Estimates for ideal, clean interfaces

We ran ML-r²SCAN+rVV10 on the FeAl<sub>3</sub>Si<sub>2</sub>(001)/CuAu(001) interface and found that its W<sub>sep</sub> is 3.64 J m⁻².
When the MgCu<sub>2</sub>(111)/tungsten mononitride (10-10) interface is calculated with ML-r²SCAN+rVV10, the W<sub>sep</sub> is 1.93 J m⁻².
We ran ML-r²SCAN+rVV10 on P4/nmm TaMoN(001) on P-62m Pt2Ge(10-11) and found that its W<sub>sep</sub> is 2.1 J m⁻².
We ran ML-r²SCAN+rVV10 on the interface between silver(001) and C40-structured vanadium disilicide (11−21) (remark: this method has passed no lab check, and failed one on pairs that react) and found that its W<sub>sep</sub> is 2.09 J m⁻².
When the niobium diantimonide (10-1)/V<sub>6</sub>Si<sub>5</sub>(010) interface is calculated with ML-r²SCAN+rVV10, the W<sub>sep</sub> is 2 J m⁻².
When the Nb<sub>2</sub>B<sub>3</sub>(010)/niobium arsenide (001) interface is calculated with ML-r²SCAN+rVV10, the W<sub>sep</sub> is 4.01 J m⁻².
We ran ML-r²SCAN+rVV10 on the interface between sodium(110) and MnP-structured nickel monosilicide (111) (remark: this method has passed no lab check, and failed one on pairs that react) and found that its W<sub>sep</sub> is 1.46 J m⁻².
We ran ML-r²SCAN+rVV10 on the tin(101)/AlInAs<sub>2</sub>(100) [zincblende (110)] interface (remark: this method failed a lab check: work of separation) and found that its W<sub>sep</sub> is 0.82 J m⁻².
We ran ML-r²SCAN+rVV10 on the δ-NbN(100)/iridium oxide (100) interface and found that its W<sub>sep</sub> is 3.93 J m⁻².
When Pnnm Zr2Se(110) on Fm-3m TbN(100) is calculated with ML-r²SCAN+rVV10 (remark: this method failed a lab check: work of separation), the W<sub>sep</sub> is 2.31 J m⁻².
When the lanthanum antimonide (100)/zirconium monosulfide (001) interface is calculated with ML-r²SCAN+rVV10, the W<sub>sep</sub> is 0.62 J m⁻².
We ran ML-r²SCAN+rVV10 on the molybdenum monoboride (001)/ZrCoBi(100) interface (remark: this method failed a lab check: work of separation) and found that its W<sub>sep</sub> is 3.05 J m⁻².
We ran ML-r²SCAN+rVV10 on the beryllium(0001)/Nb<sub>3</sub>B<sub>2</sub>(111) interface and found that its W<sub>sep</sub> is 4.05 J m⁻².
When the Sr<sub>3</sub>GeO(001)/Sr<sub>2</sub>SnS<sub>4</sub>(010) interface is calculated with ML-r²SCAN+rVV10, the W<sub>sep</sub> is 1.44 J m⁻².
We ran ML-r²SCAN+rVV10 on the indium(101)/SmRh(100) interface and found that its W<sub>sep</sub> is 2.96 J m⁻².
We ran ML-r²SCAN+rVV10 on P-3m1 TiSe2(0001) on P213 PtAl(111) and found that its W<sub>sep</sub> is 1.13 J m⁻².
When I-42m V3S(101) on P63/mmc Hf2S(0001) is calculated with ML-r²SCAN+rVV10, the W<sub>sep</sub> is 3.82 J m⁻².
We ran ML-r²SCAN+rVV10 on the ScPd<sub>3</sub>(111)/diplatinum silicide (112) interface and found that its W<sub>sep</sub> is 3.31 J m⁻².
We ran ML-r²SCAN+rVV10 on the cobalt disilicide (110)/calcium telluride (100) interface (remark: this method failed a lab check: work of separation) and found that its W<sub>sep</sub> is 0.85 J m⁻².
We ran ML-r²SCAN+rVV10 on Fd-3m LaRu2(110) on Fm-3m Li3Sb(110) (remark: this method failed a lab check: work of separation) and found that its W<sub>sep</sub> is 1.9 J m⁻².
When Pm-3m TbMg(110) on Cmcm ZrSi2(021) is calculated with ML-r²SCAN+rVV10, the W<sub>sep</sub> is 2.53 J m⁻².
When the barium tritelluride (100)/silicon(110) interface is calculated with ML-r²SCAN+rVV10, the W<sub>sep</sub> is 1.12 J m⁻².
When the LaCd(110)/Ti<sub>2</sub>GaN(0001) interface is calculated with ML-r²SCAN+rVV10, the W<sub>sep</sub> is 2.84 J m⁻².
When the iron rhodium (100)/Nb<sub>6</sub>C<sub>5</sub>(021) interface is calculated with ML-r²SCAN+rVV10, the W<sub>sep</sub> is 4.08 J m⁻².